ML-r2SCAN+rVV10 predicts that the Ir(110)/ZrSe2 monolayer contact has a W_ad (unrelaxed) of 1.9 J/m^2. ML-r2SCAN+rVV10 gives the Cu3Au(111)/MoS2 monolayer contact a W_ad (unrelaxed) of 0.8 J/m^2. ML-r2SCAN+rVV10 gives the Ta(111)/HfS2 monolayer contact a W_ad (unrelaxed) of 2.4 J/m^2. ML-r2SCAN+rVV10 predicts that monolayer GaS on Bi(0001) has a W_ad (unrelaxed) of 0.2 J/m^2. ML-r2SCAN+rVV10 gives monolayer BiOCl on Cr(100) a W_ad (unrelaxed) of 1.9 J/m^2. ML-r2SCAN+rVV10 gives the Ti(0001)/BiOBr monolayer contact a W_ad (unrelaxed) of 2.5 J/m^2. ML-r2SCAN+rVV10 gives the PtTe2/GaSe monolayer contact a W_ad (unrelaxed) of 0.2 J/m^2. ML-r2SCAN+rVV10 predicts that monolayer HfSe2 on Ti(10-11) has a W_ad (unrelaxed) of 2.4 J/m^2. ML-r2SCAN+rVV10 gives monolayer PdS2 on AuAl2(111) a W_ad (unrelaxed) of 1.4 J/m^2. ML-r2SCAN+rVV10 gives the Ta(111)/BiOCl monolayer contact a W_ad (unrelaxed) of 0.9 J/m^2. ML-r2SCAN+rVV10 gives the Bi(01-12)/α-In2Se3 monolayer (octahedral In down) contact a W_ad (unrelaxed) of 0.4 J/m^2. ML-r2SCAN+rVV10 predicts that monolayer arsenene on IrO2(110) has a W_ad (unrelaxed) of 2.1 J/m^2. ML-r2SCAN+rVV10 gives the Sb(01-12)/ZrS2 monolayer contact a W_ad (unrelaxed) of 0.4 J/m^2. ML-r2SCAN+rVV10 predicts that monolayer SnS2 on TiN(100) has a W_ad (unrelaxed) of 1.2 J/m^2. ML-r2SCAN+rVV10 predicts that monolayer SnSe2 on Y(0001) has a W_ad (unrelaxed) of 7.4 J/m^2. ML-r2SCAN+rVV10 predicts that the Os(0001)/GeSe monolayer contact has a W_ad (unrelaxed) of 2.5 J/m^2. ML-r2SCAN+rVV10 gives the NiSi2(111)/WSSe monolayer (S side down) contact a W_ad (unrelaxed) of 0.4 J/m^2. ML-r2SCAN+rVV10 gives the Zn(10-10)/MoSe2 monolayer contact a W_ad (unrelaxed) of 0.4 J/m^2. ML-r2SCAN+rVV10 gives the Bi(0001)/PdS2 monolayer contact a W_ad (unrelaxed) of 0.4 J/m^2. ML-r2SCAN+rVV10 gives the Pb(111)/MoSSe monolayer (S side down) contact a W_ad (unrelaxed) of 0.5 J/m^2. ML-r2SCAN+rVV10 gives the Bi(0001)/h-BN monolayer contact a W_ad (unrelaxed) of 0.2 J/m^2. ML-r2SCAN+rVV10 predicts that monolayer α-In2Se3 (tetrahedral In down) on Cd(0001) has a W_ad (unrelaxed) of 0.4 J/m^2. ML-r2SCAN+rVV10 gives the ZrC(100)/WSSe monolayer (Se side down) contact a W_ad (unrelaxed) of 0.5 J/m^2. ML-r2SCAN+rVV10 gives the Ta2Se/TiS3 monolayer contact a W_ad (unrelaxed) of 0.4 J/m^2. ML-r2SCAN+rVV10 predicts that monolayer PtSe2 on TiN(100) has a W_ad (unrelaxed) of 1.0 J/m^2. ML-r2SCAN+rVV10 predicts that the Sb(0001)/Bi2Te3 monolayer contact has a W_ad (unrelaxed) of 0.3 J/m^2. ML-r2SCAN+rVV10 predicts that the Ir(100)/TiS3 monolayer contact has a W_ad (unrelaxed) of 3.1 J/m^2. ML-r2SCAN+rVV10 gives the Hf(0001)/GaSe monolayer contact a W_ad (unrelaxed) of 4.3 J/m^2. ML-r2SCAN+rVV10 gives the Pd(111)/phosphorene monolayer contact a W_ad (unrelaxed) of 2.8 J/m^2. ML-r2SCAN+rVV10 predicts that the TiS2/PdSe2 monolayer contact has a W_ad (unrelaxed) of 0.3 J/m^2. ML-r2SCAN+rVV10 gives monolayer MoS2 on Sb(0001) a W_ad (unrelaxed) of 0.3 J/m^2. ML-r2SCAN+rVV10 gives the Zr(0001)/HfS2 monolayer contact a W_ad (unrelaxed) of 2.9 J/m^2.